All results below come from a machine-learned surrogate that estimates what the named method would give; none is a calculation or measurement. Some random noise has been added.

The predicted interface segregation energy for one aluminum atom in place of a host Si atom sitting between the Ni₃Si film and the SiGe (100) surface (remark: an idealized interface), using ML-estimated r2SCAN, is about -0.81 eV.
The segregation energy (dopant energy at the best interface site minus that inside the semiconductor) for nitrogen at an interstitial site located at the Si (100)/TiN (rock salt) boundary (remark: an idealized interface), according to ML-estimated r2SCAN, is -2.5 eV.
Result for a complex of a substitutional Sb dopant and a substitutional Si dopant in diamond-cubic germanium (No. 227), ML-estimated HSE06 level, binding energy (> 0 is attractive) for neutral defects: 0.3 eV.
[ML-estimated r²SCAN+rVV10] The work of separation (relaxed, with the impurity staying on whichever surface gives the lower energy) for the Zn (0001)/C49-structured TiSi₂ (001) junction incorporating 1/4 ML of hydrogen (remark: this method has passed no lab check, and failed one on pairs that react) is 1.1 J/m2.
Next is Rh (001)/Sc₂O₃ (110) with fluorine at a dose of 1.5e14 cm^-2 between film and substrate (remark: this method failed a lab check: a work of adhesion's change between two substrates), where ML-estimated r²SCAN+rVV10 puts the interfacial work of separation (both surfaces relaxed, impurity retained by the one that binds it more strongly) at about 1.58 J/m2.
For a Sb dopant on a Si site next to a Be dopant on a Ge site in zinc blende SiGe (ordered arrangement of the alloy atoms), the complex binding energy (neutral pair from neutral constituents, isolated defects minus complex) expected from ML-estimated HSE06 is 1.8 eV.
If you need the work of separation for Ag (001) in contact with tetragonal zirconia-structured ZrO₂ (101) across an interface containing sulfur at 8.1 atoms per nm² (remark: this method failed a lab check: a work of adhesion's change between two substrates), ML-estimated r²SCAN+rVV10 gives about 0.30 J/m2.
ML-estimated r2SCAN predicts the relaxed film-substrate work of separation for an interface holding 10.5 hydrogen atoms per square nanometre between Re (0001) and VB (111) (remark: not checked against measurements) to be about 3.29 J/m2.
The predicted relaxed interfacial work of separation for a film of Nb (110) on Ta₂B (101) with an amount of oxygen equivalent to 0.50 ML at the interface (remark: this method has passed no lab check, and failed one on pairs that react), using ML-estimated r²SCAN+rVV10, is about 3.4 J/m2.
